Predictions of a model fitted to DFT for known or invented materials

ML-DFT (r2SCAN) run on GeS2 (germanium disulfide) (P-3m1, #164), (01-13)-oriented surface finished: ionization energy = 6.38 eV
ML-DFT (r2SCAN) run on NaMnCrF6 (0001) surface (P321, #150) finished: ionization energy = 5.07 eV
ML-r2SCAN+rVV10 run on CsTmCdSe3 (1 1 0) surface (Cmcm, #63) (remark: 4f levels left out) finished: ionization energy = 4.42 eV
ML-r2SCAN+rVV10 run on TlBTe2 (10-11) surface (R-3c, #167) finished: ionization energy = 4.78 eV
ML-DFT (r2SCAN) run on ordered Sr0.5Ca0.5AgI3 (1 0 0) surface (C2, #5) finished: ionization energy = 6.43 eV
ML-r2SCAN+U run on CuNbO3F (0 1 0) surface (P-1, #2) finished: ionization energy = 7.66 eV
ML-DFT (r2SCAN) run on ZnSe6O13 (3-1-21) surface (R-3, #148) finished: ionization energy = 6.84 eV
ML-r2SCAN+rVV10 run on C22H36MnN6O12 (0 1 1) surface (P-1, #2) finished: ionization energy = 4.27 eV
ML-DFT (r2SCAN) run on RbCeVO5 (0 1 0) surface (C2/c, #15) finished: ionization energy = 5.81 eV
ML-DFT (r2SCAN) run on CsAsCl4 (P-1), (01-1) surface finished: ionization energy = 6.69 eV
ML-DFT (r2SCAN) run on Mg27Te23S4 (F-43m), (210) surface finished: ionization energy = 5.59 eV
ML-r2SCAN+rVV10 run on CaWSn2O6 (1 1 0) surface (Cmmm, #65) finished: ionization energy = 5.07 eV
ML-r2SCAN+rVV10 run on BeZn2Ge3N6 (P-1), (01-1) surface finished: ionization energy = 5.69 eV
ML-DFT (r2SCAN) run on Cr2O2(CO3) (C2/c), (11-2) surface finished: ionization energy = 5.59 eV
ML-DFT (r2SCAN) run on CoRhS3 (R-3), (31-42) surface finished: ionization energy = 5.46 eV
ML-DFT (r2SCAN) run on Ga3Mg3N5 (11-22) surface (P63/mmc, #194) finished: ionization energy = 4.27 eV
ML-r2SCAN+rVV10 run on Li2CdCl4 (Fd-3m), (331) surface finished: ionization energy = 7.48 eV
ML-r2SCAN+rVV10 run on Fr2Rb2TmP3Au8 (1 0 3) surface (I-4m2, #119) (remark: 4f levels left out) finished: ionization energy = 3.23 eV
ML-DFT (r2SCAN) run on AgGaS2 (silver gallium sulfide) (Pnma, #62), (1 0 0)-oriented surface finished: ionization energy = 6.06 eV
ML-DFT (r2SCAN) run on Ba2PrSbS6 (1 1 1) surface (Fm-3m, #225) (remark: 4f levels left out) finished: ionization energy = 4.60 eV
ML-DFT (r2SCAN) run on orthorhombic zinc tantalate (3 1 0) surface finished: ionization energy = 7.44 eV
ML-DFT (r2SCAN) run on Ag2ZnGeTe4 (2 1 0) surface (I-4, #82) finished: ionization energy = 5.29 eV
ML-r2SCAN+rVV10 run on Co4SnS8 (1 0 1) surface (Pnma, #62) finished: ionization energy = 5.24 eV
ML-DFT (r2SCAN) run on Ba4SrAs4 (Cmce), (131) surface finished: ionization energy = 2.75 eV
ML-r2SCAN+rVV10 run on Nd4O5Se (0001) surface (P-3m1, #164) (remark: 4f levels left out) finished: ionization energy = 4.96 eV
ML-DFT (r2SCAN) run on Na2Li2C2O5 (1 1 0) surface (Cmcm, #63) finished: ionization energy = 4.83 eV
ML-r2SCAN+rVV10 run on RbAsO2Cl2 (10-11) surface (P63/mmc, #194) finished: ionization energy = 7.20 eV
ML-DFT (r2SCAN) run on PbZrF6 (lead hexafluorozirconate) (Cmme, #67), (2 0 1)-oriented surface finished: ionization energy = 8.57 eV
ML-r2SCAN+rVV10 run on CdS (F-43m), (110) surface finished: ionization energy = 6.25 eV
ML-DFT (r2SCAN) run on MnFeTe2 (0 0 1) surface (P-4m2, #115) finished: ionization energy = 5.01 eV
ML-r2SCAN+rVV10 run on Li2YBiTe4 (0 0 1) surface (P1, #1) finished: ionization energy = 4.86 eV
ML-DFT (r2SCAN) run on Mg2SbN3 (1 1 0) surface (C2/c, #15) finished: ionization energy = 4.73 eV